Surrogate-model predictions

When As occupying one Ge site directly beside the Ta_Ge substitutional defect in rutile GeO2 is calculated with ML-estimated HSE06, the binding energy for all-neutral constituents is 1.22 eV.
We ran ML-estimated HSE06 on a C_W substitution paired with Si replacing a Se atom in bulk 2H-WSe2 and found that its binding energy for C_W(0) + Si_Se(0) → C_W–Si_Se(0) is 1.04 eV.
We ran estimated HSE06 on Be on the Ti site paired with substitutional Mg on the Ti sublattice in anatase TiO2 and found that its pair binding energy at total charge -4 is -0.28 eV.
We ran surrogate HSE06 on the Fe_Be-Co_i complex in wurtzite BeO in P63mc and found that its binding energy of the pair in charge state -1 is 2.1 eV.
When a Be atom occupying a Hf site next to Nb replacing a Hf atom in monoclinic HfO2 is calculated with ML-HSE06, the binding energy for E_F pinned at the conduction band's bottom is -0.22 eV.
When Y at a Si site paired with interstitial F in alpha-quartz SiO2 is calculated with ML-HSE06, the neutral binding energy is 1.78 eV.
When F substituting for N immediately neighbouring Te on the N sublattice in wurtzite GaN in P63mc is calculated with ML-predicted HSE06, the reaction energy gain for F_N(0) + Te_N(+1) → F_N–Te_N(+1) is 1 eV.
When the C_Hf-Fe_Zr pair in HfZrO4 in Pc (an ordered alloy) is calculated with estimated HSE06, the binding energy of the pair in charge state 0 is 0.62 eV.
When a complex of an extra, interstitial N atom and a Na_i interstitial in diamond cubic Si in Fd-3m is calculated with estimated HSE06, the binding energy (positive if they attract) (N_i(0) + Na_i(+1) → N_i–Na_i(+1)) is 0.6 eV.
When vacancy-mediated Ga diffusion in Al in Fm-3m (fcc, on Al's site, paired with a vacancy of Al) is calculated with ML-r2SCAN, the rate-limiting migration barrier is 0.77 eV.
We ran ML-estimated HSE06 on the B_Si-Be_Si pair in beta-Si3N4 in P63/m (remark: shallow levels aren't counted) and found that its transition level above valence band (0/-1) is 0.73 eV.
When an As atom occupying a Si site next to N on the C site in 3C-SiC is calculated with ML-HSE06, the binding energy (positive if they attract) (Fermi level at mid-gap) is -1.01 eV.